Estimated by a model fitted to DFT

With surrogate DFT-HSE06, we obtain for a pair made of In at the Hf position and Sr at the Hf position in ferroelectric orthorhombic hafnia a pair binding energy for neutral defects (positive means attraction) of 0.68 eV.
With surrogate DFT-HSE06, we obtain for a pair made of Ca at the Si position and Se at the N position in sinoite (disilicon dinitride oxide) a pair binding energy for neutral defects (positive means attraction) of 5.45 eV.